hexagonal ZnNbSi [P-62m, No. 189] by ML-DFT (r2SCAN) (remark: without LO-TO splitting) => highest optical phonon frequency at Γ 409 1/cm
CdPt(PO4)2 [C2/m], (001) surface by ML-DFT (r2SCAN) => ionization energy 5.81 eV
Pt(001) on SrF2(110) (fluorite structure) by ML-r²SCAN+rVV10 (remark: this method failed a lab check) => ideal work of separation 0.58 J m⁻²
monoclinic CdLa₄O₇ [C2/m, No. 12], (100) surface by ML-DFT (r2SCAN) => E_surf 0.70 J m⁻²
ZrW₂(111) [Fd-3m]/Ba₄Ta₂O₉(0001) [P6₃/m] interface by ML-r²SCAN+rVV10 (remark: this method failed a lab check) => ideal work of separation 1.53 J m⁻²
monoclinic Lu₂BaSiTe₆ [C2/m, No. 12] by ML-r²SCAN+rVV10 => K_0 25.3 GPa
tetragonal AlInMn₂Ti₄ [P-4m2, No. 115], (103) surface by ML-DFT (r2SCAN) => E_surf 1.86 J m⁻²
ZnS0.5Te0.5/In0.75Al0.25P on Al0.1875Ga0.8125As(001) by ML-HSE06 with spin–orbit coupling (remark: this method failed a lab check) => valence band step from In₀.₇₅Al₀.₂₅P to ZnS₀.₅Te₀.₅ 0.16 eV
monoclinic AgSrP₂O₇ [P2₁/c, No. 14], (100) surface by ML-DFT (r2SCAN) => ionization energy 6.60 eV
monoclinic Ta₂Ho₄O₁₁ [P2/m, No. 10], V_Ta, in the growth environment that most promotes this defect by ML-r²SCAN with HSE06 band edges (remark: further charges may be stable) => defect formation energy E^f for a mid-gap Fermi level 4.20 eV
Cu(111) deposited on LaInO₃(100) by ML-r²SCAN+rVV10 (remark: this method failed a lab check) => ideal work of separation 1.37 J m⁻²
InGaSb (In content 75%)/InGaSb (In content 50%) heterostructure (substrate: MgTe(001)) by ML-HSE06 with spin–orbit coupling (remark: this method failed a lab check) => valence band step from In₀.₅Ga₀.₅Sb to In₀.₇₅Ga₀.₂₅Sb 0.02 eV
tetragonal AlIn₂Sb₃ [I-4m2, No. 119] by ML-DFT (r2SCAN) => electronic contribution to the dielectric constant from r2SCAN 12.9
F-43m YPtSb(100) on Pm-3m SrZrO3(110) by ML-r²SCAN+rVV10 with HSE06 band edges => valence band step from SrZrO₃ to YPtSb 4.07 eV
Sr2ZnSe3 [Pnma] by ML-DFT (r2SCAN) => ε_inf 5.52
NbSi₂/Ga₂AsSb(110) Schottky junction by ML-DFT (r2SCAN) => interfacial energy σ 1.38 J m⁻²
ZnMg on amorphous HfO2 by ML-DFT (r2SCAN) (remark: a learned potential made the glass; this method failed a lab check) => effective work function 3.28 eV
SrTe(100) [Fm-3m]/Cu₂HgSiTe₄(001) [I-42m] interface by ML-r²SCAN+rVV10 (remark: this method failed a lab check) => ideal work of separation 0.59 J m⁻²
stack of two TaPtTe₃ monolayers by ML-r²SCAN+rVV10 (remark: this method failed a lab check) => W_sep 0.365 J m⁻²
AgSc5S8 [C2/m], at 300 K by ML-DFT (r2SCAN) => lattice contribution to thermal conductivity in the isotopically pure limit 1.67 W/m·K
monoclinic CrLi₄TeO₆ [C2, No. 5] by ML-hybrid DFT (HSE06) => predicted E_g 3.39 eV
Ni6GaSi [P4/mmm], (101) surface by an ML model of the study of adsorption in HSE06+D4 (starting from r²SCAN's structures) => O adsorption energy (HSE06+D4) -0.13 eV
triclinic Al₈Ca₉Sr₃F₄₈ [P-1, No. 2], Fᵢ, in the growth environment that most promotes this defect by ML-r²SCAN with HSE06 band edges (remark: further charges may be stable) => defect formation energy E^f for a mid-gap Fermi level -0.46 eV
orthorhombic BaSiN₂ [Cmce, No. 64] by ML-hybrid DFT (HSE06) => predicted E_g 4.09 eV